Compound, Symmetry, System, Method, Result
ruthenium rhenium oxide (Ru2ReO5), "I4/m, #87", (101) face, an ML model of the study of adsorption in HSE06 (starting from r2SCAN's structures), adsorption energy of H by HSE06 -0.79 eV
lanthanum platinum germanide (LaPtGe), "I41md, #109", (110) face, ML-RPBE, adsorption energy of CH3 by RPBE 0.65 eV
Y3Ru2Ir intermetallic, "P4/mmm, #123", (111) face, ML-RPBE, adsorption energy of H by RPBE -0.98 eV
HgFeSiS4, "Imma, #74", (001) face, ML-r²SCAN, adsorption energy of NH3 by r2SCAN -1.01 eV
hafnium magnesium nitride (Hf2MgN), "Cmcm, #63", (150) face, ML-RPBE, adsorption energy of Cl by RPBE -2.43 eV
In15Fe5Pt10Rh6Au4, Pm, (001) surface, ML-RPBE, adsorption energy of CH3 by RPBE 1.01 eV
Rh2AsP2, P63/mmc, (0001) surface, ML-RPBE, adsorption energy of O by RPBE 0.37 eV
Co2TiIn intermetallic, "R-3m, #166", (0001) face, ML-RPBE, adsorption energy of N by RPBE 0.15 eV
scandium nickel silicide (ScNi4Si), "Cmmm, #65", (201) face, ML-RPBE, adsorption energy of S by RPBE -2.29 eV
calcium scandium oxide (Ca3ScO), "Pm-3m, #221", (111) face, ML-RPBE, adsorption energy of N by RPBE -1.93 eV
TaPt3 intermetallic, "Pm-3m, #221", (211) face, ML-RPBE, adsorption energy of S by RPBE -1.88 eV
CoSn2Sc6 intermetallic, "Pmmm, #47", (010) face, an ML model of the study of adsorption in HSE06 (starting from r2SCAN's structures), adsorption energy of H by HSE06 -1.11 eV
Cr16MoGe4C8Se8, P63/mmc, (0001) surface, an ML model of the study of adsorption in HSE06 (starting from r2SCAN's structures), adsorption energy of O by HSE06 1.51 eV
yttrium lanthanum oxide (YLa3O6), "P-1, #2", (100) face, an ML model of the study of adsorption in HSE06 (starting from r2SCAN's structures), adsorption energy of N by HSE06 2.01 eV
TiVCAs, "P-3m1, #164", (0001) face, "ML-BEEF-vdW, on RPBE's structures", adsorption energy of S by BEEF-vdW -2.06 eV
U3Ir2Ge7, Cmmm, (151) surface, an ML model of the study of adsorption in HSE06 (starting from r2SCAN's structures), adsorption energy of OH by HSE06 -1.39 eV